Estimated by a model fitted to DFT

compound & space group & system & functional & remark & result \\
\hline
theta-Al2O3 & C2/m & nearest-neighbor pair of substitutional P on the O sublattice and Be in place of one Al atom & estimated HSE06 & shallow levels aren't counted & E(-1/-2) − E_VBM 4.08 eV \\
monoclinic HfO2 & - & single Si atom replacing O adjacent to Ta at a site normally held by Hf & estimated HSE06 & - & reaction energy gain for Si_O(-2) + Ta_Hf(+1) → Si_O–Ta_Hf(-1) 1.39 eV \\
wurtzite AlN & - & complex of one Cl atom in an interstitial position and N at an interstitial site at nearest-neighbour separation & ML-predicted HSE06 & shallow levels aren't counted & +2/+1 charge-state transition energy above the VBM 1.4 eV \\
monoclinic ZrO2 & P21/c & single Li atom replacing Zr and the Sr_Zr substitutional defect on neighbouring sites & ML-HSE06 & - & Fermi-level-dependent binding energy at the host's own trapped hole's level 0.67 eV \\
4H-SiC & - & B on the C site paired with Bi substituting for Si & ML-HSE06 & - & binding energy associated with B_C(-1) + Bi_Si(+1) → B_C–Bi_Si(0) 1.12 eV \\
β-Ga2O3 & C2/m & Si_Ga substitution paired with a Na_i interstitial & ML-HSE06 & - & binding energy with the Fermi level at the conduction band's bottom -0.39 eV \\
In2O3 & Ia-3 & P migration by the interstitial mechanism, bixbyite, charge +3 & estimated r2SCAN & - & activation energy for migration 1.61 eV \\
alpha-quartz GeO2 & P3121 & single C atom replacing O and a single Be interstitial on neighbouring sites & ML-HSE06 & - & energy released by the reaction C_O(+2) + Be_i(+2) → C_O–Be_i(+4) -1.77 eV \\
wurtzite GaN & - & Ta on the Ga sublattice and substitutional Na on the Ga site side by side & estimated HSE06 & shallow levels aren't counted & thermodynamic charge transition level (+1/0) from the valence band 0.41 eV \\
zinc-blende GaAs & - & As_Ga-Sc_Ga pair & ML-estimated HSE06 & - & binding energy evaluated at the valence band's top 0.04 eV \\
2H-WSe2 & P63/mmc & complex of O substituting for Se and a Sc atom occupying a W site & ML-HSE06 & - & binding energy (positive if they attract) (O_Se(0) + Sc_W(0) → O_Se–Sc_W(0)) 0.74 eV \\
silicon & - & Se substituting for Si paired with a Cr atom at an interstitial site & ML-HSE06 & shallow levels aren't counted & +1/0 level, VBM-referenced 1.03 eV \\
HfZrO4 & Pc & Mg_Zr-N_O complex, an ordered alloy & surrogate HSE06 & - & energy gain upon Mg_Zr(-2) + N_O(+3) → Mg_Zr–N_O(+1) 2 eV \\
zinc-blende BN & - & Mg on B's site next to interstitial Fe & ML-HSE06 & shallow levels aren't counted & transition level below conduction band (0/-1) 0.86 eV \\
cuprite Cu2O & - & one Nb atom in place of a host Cu atom immediately neighbouring a single Nb atom replacing Cu & ML-predicted HSE06 & - & binding energy of the complex formed via Nb_Cu(+1) + Nb_Cu(+2) → Nb_Cu–Nb_Cu(+3) -0.71 eV \\
Si3N4 & P63/m & migration of interstitial carbon, β-phase, charge -2 & estimated HSE06 & - & kinetic barrier to long-range diffusion 1.08 eV \\
zinc-blende CdTe & - & complex of the I_Te substitutional defect and the As-on-Cd substitution at nearest-neighbour separation & ML-estimated HSE06 & - & stabilization energy of the pair in As_Cd(+1) + I_Te(+1) → As_Cd–I_Te(+2) 0 eV \\
AlAs & F-43m & Ba hopping via vacancies, zinc-blende, on Al's site, paired with a vacancy of Al, charge -4 & ML-estimated r2SCAN & - & activation energy for migration 2.42 eV \\
ZB InP & - & single Sc atom replacing In adjacent to Ti substituting for In & ML-predicted HSE06 & - & pair binding energy (Sc_In(0) + Ti_In(0) → Sc_In–Ti_In(0)) -0.01 eV \\
zircon-type HfSiO4 & - & nearest-neighbor pair of a vacancy on the Si site and Ge on the Si site & ML-predicted HSE06 & shallow levels aren't counted & transition level above valence band (+1/0) 0.66 eV \\
α-quartz SiO2 & P3221 & Be on Si's site next to S on O's site & ML-estimated HSE06 & shallow levels aren't counted & position of the +1/0 level above the VBM 2.3 eV \\
C-type Sc2O3 & - & C on O's site next to Ca on Sc's site & ML-predicted HSE06 & shallow levels aren't counted & energy of the +5/+3 transition below the conduction band bottom 3.21 eV \\
hexagonal La2O3 & - & complex of yttrium substituting for lanthanum and a beryllium atom at an interstitial site & estimated HSE06 & shallow levels aren't counted & energy of the +2/0 transition below the conduction band bottom 1.29 eV \\
zinc-blende SiGe & F-43m & nearest-neighbor pair of Li replacing a Si atom and an Ag_Ge substitution, an ordered alloy & surrogate HSE06 & shallow levels aren't counted & ε(-2/-3) above the valence band maximum 1.09 eV \\
InGaZnO4 & P2/m & Ca at a Ga site next to the Zn vacancy, an ordered alloy & surrogate HSE06 & - & Fermi-level-dependent binding energy at mid-gap 0.21 eV \\